A machine-learned model estimated all of the following values to approximate the stated functional; they are not calculations or measurements. Some random noise has been added.

Estimated DFT-HSE06 pairing energy for neutral defects (isolated defects minus complex) for the H–Ta complex (H$_{Si}$–Ta$_{Ge}$) in zinc-blende GeSi (F$\bar{4}$3m, modeled as an ordered alloy): 2.5 eV.
If estimated DFT-HSE06 is used for Bi on O's site next to interstitial Zr in α-Al2O3 (R-3c), the resulting pairing energy (isolated defects minus complex) for neutral pair from neutral constituents is about 5.82 eV.
The estimated DFT-HSE06 data give the binding energy (energy cost of separating the pair) for neutral pair from neutral constituents for a Mo–vacancy defect pair (MoAl–VLa) in rhombohedral perovskite LaAlO₃ as 2.3 eV.
Method: estimated DFT-r2SCAN; property: dopant segregation energy (best interface site relative to the semiconductor interior, negative if the interface is preferred); structure: the Te-on-Si substitution at the plane of contact between Li and SiGe (110) (remark: an idealized interface); value: -2.5 eV.
The estimated DFT-HSE06 data give the neutral-state binding energy for a single Sr atom replacing Mo with one Fe atom adsorbed on the sheet as its nearest neighbour in 1L-MoSe<sub>2</sub> as 1.6 eV.
The short answer is that the estimated DFT-HSE06 complex binding energy (isolated defects minus complex) for neutral pair from neutral constituents for a F_O-H_i pair in theta-alumina is about -0.06 eV.
For the Au_i-Na_Ge complex in diamond-cubic Ge, the E_bind (isolated defects minus complex) for neutral defects expected from estimated DFT-HSE06 is 3.3 eV.
The interface segregation energy (lowest-energy interface site minus semiconductor bulk site) for the Se-on-Si substitution where NbPt<sub>2</sub> meets Si (111) (remark: an idealized interface), according to estimated DFT-r2SCAN, is -1.7 eV.
